Estimates for ideal, clean interfaces

At the ML-estimated r2SCAN+rVV10 level, a TiRu(110) [Pm-3m]/Ag2BaS2(0001) [P-3m1] junction (remark: this method failed a lab check: work of separation) shows a work of separation of 1.65 J/m².
At the ML-estimated r2SCAN+rVV10 level, an YIr2(110) [Fd-3m]/InF3(10-14) [R-3c] junction (remark: this method failed a lab check: work of separation) shows a work of separation of 3.29 J/m².
At the ML-estimated r2SCAN+rVV10 level, an YMg(110) [Pm-3m]/NaMgF3(010) [Pnma] junction (remark: this method failed a lab check: work of separation) shows a work of separation of 0.85 J/m².
At the ML-estimated r2SCAN+rVV10 level, Im-3m K(110) on Im-3m W(110) shows a work of separation of 1.16 J/m².
According to ML-estimated r2SCAN+rVV10, Fm-3m Co(111) on I4/mmm TiAl3(001) has a work of separation of 4.17 J/m².
According to ML-estimated r2SCAN+rVV10, a NbAu2(10-11) [P6/mmm]/NdZn(110) [Pm-3m] junction has a work of separation of 2.9 J/m².
According to ML-estimated r2SCAN+rVV10, P-3m1 ZrTe2(0001) on Pnma PtGe(011) has a work of separation of 0.53 J/m².
According to ML-estimated r2SCAN+rVV10, I4/mcm V5Si3(100) on P41212 Ti5Si4(001) has a work of separation of 4.62 J/m².
At the ML-estimated r2SCAN+rVV10 level, a Co(111) [Fm-3m]/BaSnO3(110) [Pm-3m] junction (remark: this method failed a lab check: work of separation) shows a work of separation of 2.16 J/m².
At the ML-estimated r2SCAN+rVV10 level, a TaNi2(001) [I4/mmm]/Pt(111) [Fm-3m] junction shows a work of separation of 4.67 J/m².
At the ML-estimated r2SCAN+rVV10 level, a SrNb4O6(001) [P4/mmm]/BaZnO2(10-12) [P3121] junction (remark: this method failed a lab check: work of separation) shows a work of separation of 1.5 J/m².
At the ML-estimated r2SCAN+rVV10 level, a Bi(0001) [R-3m]/TiB2(0001) [P6/mmm] junction shows a work of separation of 2.2 J/m².
According to ML-estimated r2SCAN+rVV10, a Ru(10-11) [P63/mmc]/LaOBr(001) [P4/nmm] junction (remark: this method failed a lab check: work of separation) has a work of separation of 0.57 J/m².
At the ML-estimated r2SCAN+rVV10 level, a CoSi(110) [P213]/ThGe(100) [Fm-3m] junction shows a work of separation of 2.29 J/m².
At the ML-estimated r2SCAN+rVV10 level, a TiN(001) coating on LaInO3(001) (remark: this method failed a lab check: a work of adhesion's change between two substrates) shows a work of separation of 1.93 J/m².
According to ML-estimated r2SCAN+rVV10, I4/mmm TiGa3(101) on P63/mmc Ru(10-11) has a work of separation of 4.6 J/m².
At the ML-estimated r2SCAN+rVV10 level, a NiSi(011) [Pnma]/Ta3AlC2(0001) [P63/mmc] junction shows a work of separation of 4.76 J/m².
At the ML-estimated r2SCAN+rVV10 level, Im-3m V(100) on R-3m CuFeO2(01-12) (remark: this method failed a lab check: work of separation) shows a work of separation of 3.09 J/m².
At the ML-estimated r2SCAN+rVV10 level, Pm-3m HoTl(100) on Pm-3m VIr3(100) shows a work of separation of 4.69 J/m².
At the ML-estimated r2SCAN+rVV10 level, a TaP(103) [I41md]/Ge4As2Te7(0001) [R-3m] junction (remark: this method failed a lab check: work of separation) shows a work of separation of 0.58 J/m².
At the ML-estimated r2SCAN+rVV10 level, P63/mmc Mg(0001) on Pm-3m ThTe(111) shows a work of separation of 1.47 J/m².
According to ML-estimated r2SCAN+rVV10, a ZnGeN2(010) [Pna21]/BaO2(001) [I4/mmm] junction has a work of separation of 1.34 J/m².
According to ML-estimated r2SCAN+rVV10, Pm-3n Nb3Sn(110) on P42/mnm MgH2(100) (remark: this method failed a lab check: work of separation) has a work of separation of 2.59 J/m².
At the ML-estimated r2SCAN+rVV10 level, Pbcn Mo2C(101) on Fdd2 Y3Ge5(010) shows a work of separation of 3.2 J/m².